| Crystal | Space group | Case | Functional | Remark | Result |
|---|---|---|---|---|---|
| Ba1 Cu6 Ge2 S8 | #57 | Pm dopant on a Cu site, at the chemical potential limit most favorable to the defect | ML-r2SCAN with HSE06 band edges | further charges may be stable | E<sub>form</sub> (E<sub>F</sub> at midgap) 2.66 eV |
| I1 P1 Th1 | #166 | Te dopant on an I site | an ML model of the study of a defect (r2SCAN+rVV10, against HSE06's band edges) | further charges may be stable | energy of formation of the defect with the Fermi energy at the gap centre, in the growth limit that favours it 0.56 eV |
| Be1 Cd1 Se2 | #115 | I dopant on a Se site | an ML model of the study of a defect (r2SCAN+rVV10, against HSE06's band edges, with one trapped carrier's self-interaction removed) | further charges may be stable | energy of formation of the defect with the Fermi energy at the gap centre, in the growth limit that favours it 0.77 eV |
| B4 Ba2 O11 Y2 | #15 | Pd dopant on an O site, at the chemical potential limit most favorable to the defect | ML-r2SCAN with HSE06 band edges | further charges may be stable | E<sub>form</sub> (E<sub>F</sub> at midgap) 3.12 eV |
| Ba2 S4 Zr1 | #11 | Al dopant on a Zr site, at the chemical potential limit most favorable to the defect | ML-r2SCAN+rVV10 with HSE06 band edges | further charges may be stable | E<sub>form</sub> (E<sub>F</sub> at midgap) 0.25 eV |
| BiGaTm2S6 | P21/m | Bi vacancy, in the growth that favours it most | ML-r2SCAN with HSE06 band edges | further charges may be stable | E<sub>form</sub> (E<sub>F</sub> at midgap) 1.32 eV |
| Pb1 Rh2 Se4 | #227 | Sb dopant on a Se site, at the chemical potential limit most favorable to the defect | ML-r2SCAN with HSE06 band edges | further charges may be stable | E<sub>form</sub> (E<sub>F</sub> at midgap) 1.09 eV |
| K1 Lu1 S3 Zn1 | #6 | Zn-on-S antisite defect, at the chemical potential limit most favorable to the defect | ML-r2SCAN+rVV10 with HSE06 band edges | further charges may be stable | E<sub>form</sub> (E<sub>F</sub> at midgap) 2.45 eV |
| As2 O7 Pb2 | #12 | vacancy on the O sublattice, at the chemical potential limit most favorable to the defect | ML-r2SCAN with HSE06 band edges | further charges may be stable | E<sub>form</sub> (E<sub>F</sub> at midgap) 0.43 eV |
| Sr2Zr3O8 | C2/m | Al on Zr's site, in the growth that favours it most | ML-r2SCAN with HSE06 band edges | further charges may be stable | E<sub>form</sub> (E<sub>F</sub> at midgap) 0.79 eV |
| Cd1 Mg3 Te4 | #215 | Pd at an interstitial site | an ML model of the study of a defect (r2SCAN+rVV10, against HSE06's band edges) | further charges may be stable | energy of formation of the defect with the Fermi energy at the gap centre, in the growth limit that favours it 1.55 eV |
| As4 Cd1 Mg1 Sn2 | #82 | Li dopant on a Cd site, at the chemical potential limit most favorable to the defect | ML-r2SCAN+rVV10 with HSE06 band edges | further charges may be stable | E<sub>form</sub> (E<sub>F</sub> at midgap) 0.60 eV |
| BaGeO3 | C2/c | Sb on Ge's site, in the growth that favours it most | ML-r2SCAN with HSE06 band edges | further charges may be stable | E<sub>form</sub> (E<sub>F</sub> at midgap) 1.07 eV |
| In2Te3 | I41md | interstitial Al, in the growth that favours it most | ML-r2SCAN+rVV10 with HSE06 band edges | further charges may be stable | E<sub>form</sub> (E<sub>F</sub> at midgap) 1.80 eV |
| C<sub>10</sub>H<sub>22</sub>O<sub>4</sub> | #14 | native C interstitial, at the chemical potential limit most favorable to the defect | ML-r2SCAN with HSE06 band edges | further charges may be stable | E<sub>form</sub> (E<sub>F</sub> at midgap) 3.65 eV |
| Hg1 S4 Zn3 | #31 | Ga dopant on a S site | an ML model of the study of a defect (r2SCAN, against HSE06's band edges) | further charges may be stable | energy of formation of the defect with the Fermi energy at the gap centre, in the growth limit that favours it 3.51 eV |